Surrogate-model predictions

CdGeAs2(110) [I-42d] with a CrO2(110) [P4_2/mnm] overlayer / estimated r2SCAN+rVV10 (remark: this method failed a lab check: work of separation) / ideal work of separation (W_sep) 0.88 J/m^2
TaON(111) [P2_1/c] with a TiRe(100) [Pm-3m] overlayer / estimated r2SCAN+rVV10 (remark: this method failed a lab check: work of separation) / ideal work of separation (W_sep) 2.84 J/m^2
R-3m RbLaO2(10-14) on R-3c LaAlO3(01-12) / estimated r2SCAN+rVV10 / ideal work of separation (W_sep) 1.02 J/m^2
Cr2AlC(0001) [P6_3/mmc] with a Zr(0001) [P6_3/mmc] overlayer / estimated r2SCAN+rVV10 / ideal work of separation (W_sep) 4.58 J/m^2
P4/mmm FePt(100) on R-3c LaAlO3(01-12) / estimated r2SCAN+rVV10 (remark: this method failed a lab check: work of separation) / ideal work of separation (W_sep) 1.59 J/m^2
NbAs(103) [I4_1md] with a NiSb(0001) [P6_3/mmc] overlayer / estimated r2SCAN+rVV10 / ideal work of separation (W_sep) 2.84 J/m^2
SrHg(100) [Pm-3m] with a TiAl(110) [P4/mmm] overlayer / estimated r2SCAN+rVV10 / ideal work of separation (W_sep) 2.11 J/m^2
P-62m TaN(11-20) on P63/m Ti3Se4(10-10) / estimated r2SCAN+rVV10 / ideal work of separation (W_sep) 1.89 J/m^2
Pm-3m HoHg(110) on Fm-3m YB12(110) / estimated r2SCAN+rVV10 / ideal work of separation (W_sep) 3.21 J/m^2
Na(110) on Li-ended LiAlO2(101) (γ-LiAlO2 structure) / estimated r2SCAN+rVV10 (remark: this method failed a lab check: a work of adhesion's change between two substrates) / separation work 0.42 J/m^2
HfSi(210) [Pnma] with a NiGe(011) [Pnma] overlayer / estimated r2SCAN+rVV10 / ideal work of separation (W_sep) 2.58 J/m^2
Mg2Si(110) [Fm-3m] with a KCl(100) [Fm-3m] overlayer / estimated r2SCAN+rVV10 / ideal work of separation (W_sep) 0.44 J/m^2
Ta3Al2C(100) [P4_132] with a LiPd(0001) [P-6m2] overlayer / estimated r2SCAN+rVV10 / ideal work of separation (W_sep) 3.57 J/m^2
Y4C5(010) [Pbam] with a Tc(10-11) [P6_3/mmc] overlayer / estimated r2SCAN+rVV10 / ideal work of separation (W_sep) 4.08 J/m^2
Pm-3m LiTl(111) on Pm-3m Ni3Si(100) / estimated r2SCAN+rVV10 / ideal work of separation (W_sep) 2.67 J/m^2
P-3m1 Co2AlSi2(01-11) on P42/nmc ZrO2(001) / estimated r2SCAN+rVV10 (remark: this method failed a lab check: work of separation) / ideal work of separation (W_sep) 1.37 J/m^2
BaSO4(100) covered by Al(111) / estimated r2SCAN+rVV10 (remark: this method failed a lab check: a work of adhesion's change between two substrates) / separation work 0.62 J/m^2
HfSi2(101) covered by Cr(110) / estimated r2SCAN+rVV10 (remark: this method has passed no lab check, and failed one on pairs that react) / separation work 3.61 J/m^2
Al-terminated Ti2AlN(0001) covered by Tl(0001) / estimated r2SCAN+rVV10 (remark: this method has passed no lab check, and failed one on pairs that react) / separation work 1.19 J/m^2
HfRu(100) [Pm-3m] with an IrGe(101) [Pnma] overlayer / estimated r2SCAN+rVV10 / ideal work of separation (W_sep) 4.67 J/m^2
N-terminated tungsten carbide-type TaN(10−12) covered by Ir(001) / estimated r2SCAN+rVV10 (remark: this method has passed no lab check, and failed one on pairs that react) / separation work 3.18 J/m^2
HfO2(111) [Fm-3m] with a Mo2C(101) [Pbcn] overlayer / estimated r2SCAN+rVV10 (remark: this method failed a lab check: work of separation) / ideal work of separation (W_sep) 1.72 J/m^2
Co(111) [Fm-3m] with a NdMg2(110) [Fd-3m] overlayer / estimated r2SCAN+rVV10 / ideal work of separation (W_sep) 2.93 J/m^2
ZnO(10-10) [P6_3mc] with a Nb3Pt(111) [Pm-3n] overlayer / estimated r2SCAN+rVV10 (remark: this method failed a lab check: work of separation) / ideal work of separation (W_sep) 2.59 J/m^2